Surrogate-model predictions for known or invented materials.

Crystal & Functional & Barrier height Φ$_{Bn}$ [eV] \\
\hline
CuZn(110) on an YAlO$_3$(010) substrate & ML-r²SCAN+rVV10 with HSE06 band edges & 3.85 \\